- Zr-Hf-Al-Ba-O-N glass (cation ratio Zr:Hf:Al:Ba = 44:34:16:6, N/(N+O) = 0.28): ML-r²SCAN+rVV10 (remark: a learned potential made the glass) E-modulus 139 GPa
- As–Se glass (55 at.% As and 45 at.% Se): ML-r²SCAN+rVV10 (remark: a learned potential made the glass) E-modulus 17 GPa
- non-crystalline Ta–Nb–Mo–Si (40 at.% Ta, 13 at.% Nb, 11 at.% Mo and 36 at.% Si): ML-r2SCAN (remark: a learned potential made the glass; the modulus is about 15% above a fully relaxed glass's) E-modulus 199 GPa
- Sn–Ge–Te–S glass (13 at.% Sn, 43 at.% Ge, 10 at.% Te and 34 at.% S): ML-r²SCAN+rVV10 (remark: a learned potential made the glass) E-modulus 38 GPa
- amorphous Ti77Zr19Ta4 oxide: ML-r²SCAN+rVV10 (remark: a learned potential made the glass) E-modulus 126 GPa
- Ge–Te–Se glass (29 at.% Ge, 59 at.% Te and 12 at.% Se): ML-r²SCAN+rVV10 (remark: a learned potential made the glass) E-modulus 20 GPa
- Ge–As–Te glass (38 at.% Ge, 13 at.% As and 49 at.% Te): ML-r²SCAN+rVV10 (remark: a learned potential made the glass) E-modulus 27 GPa
- amorphous W63Co22P15: ML-r2SCAN (remark: a learned potential made the glass; the modulus is about 15% above a fully relaxed glass's) E-modulus 217 GPa